Estimates, from a fitted model

ML-estimated thermal conductivity [W/(m K)]:
HPd2Br9: 1.05
CuCl<sub>0.9</sub>Br<sub>0.1</sub>: 0.58
HInSO: 3.07
Ti2MnSe6 (space group P-3m1): 2.35
La<sub>2</sub>Sn<sub>2</sub>S<sub>7</sub> (lanthanum tin sulfide) (space group C2/m): 1.00
Nb2Se5: 2.15
YRu: 69
cubic TbFe4Sb12 (space group Im-3): 1.54
Fe2O(IO4)2: 3.32
CeCu3.45Al8.55: 30.8
Al<sub>5</sub>AgS<sub>8</sub> (aluminum silver sulfide): 2.33
BiO<sub>6</sub>ScTe: 3.71
Mn2TeO6: 9.0
S<sub>2</sub>AlCo<sub>3</sub>: 4.34
Sc<sub>0.97</sub>Yb<sub>0.03</sub>BO<sub>3</sub>: 19.1
Zr<sub>0.92</sub>Ti<sub>0.08</sub>CoSb (zirconium titanium cobalt antimonide): 12.5
Ca0.48Sr0.52F2 (space group Fm-3m): 4.46
Ga0.48B0.52P: 57
Al<sub>2</sub>BaGeS<sub>6</sub>: 1.01
NaF·2H2O: 2.24
V2FeSe4: 3.00
Li<sub>2</sub>Ba<sub>0.2</sub>Cd<sub>0.8</sub>GeS<sub>4</sub>: 1.97
Al<sub>2.97</sub>In<sub>0.03</sub>Co<sub>3</sub>Sb<sub>4</sub> (aluminum indium cobalt antimonide) (space group I-43d): 3.65
Fe<sub>2</sub>Hf<sub>2</sub>O<sub>7</sub> (iron hafnium oxide): 5.3